Neural-network predictions for known or invented materials (not calculations):

According to ML-r2SCAN+rVV10, a (112) slab of MgZnS2 (P-4m2) (from the bulk band edges) has a valence band maximum below the vacuum level of 6.57 eV.